| formula | space group | case | method | remark | result |
|---|---|---|---|---|---|
| Sb₂Te₃(0001)/KHgF₃(110) | - | - | ML-r2SCAN+rVV10 | this method failed a lab check | separation work 0.4 J m⁻² |
| SrPdPtSn₂ | I4̄m2, No. 119 | - | ML-r2SCAN | - | ωp 5.3 eV |
| Ba₀.₅Sr₀.₅TiO₃/KNbO₃ heterostructure, coherently strained to (001)-oriented LaAl₀.₇₅Sc₀.₂₅O₃ | - | - | an ML model of a dielectric-dependent hybrid+SOC | this method failed a lab check | hole barrier from the first layer into the second layer 0.3 eV |
| SrAl₄Sb₂O₁₂(1 2 1) | I4/m, No. 87 | from the bulk band edges | ML-r2SCAN | - | IP 7.5 eV |